Estimates, from a fitted model

For each compound: ML-estimated band gap [eV]; ML-estimated melting temperature T_m [K]; ML-estimated thermal conductivity k [W m⁻¹ K⁻¹]; ML-estimated heat of formation [eV/atom]
FeInS is 0.62 1100 2.15 -0.40
Li0.6Ni0.4H5C2S is 3.41 430 1.94 -0.20
Mg3Tl2Fe2I12 is 2.81 710 0.58 -0.82
Sc0.95Y0.05TeCl is 1.38 1300 2.38 -1.83
Al0.71In0.29N is 3.75 2200 19.8 -1.15
P2Te3 (P21/c) is 1.35 610 1.90 0.05
WSe3 is 1.02 1100 4.99 -0.35
DyBi3TeO9 is 2.69 1400 1.08 -1.75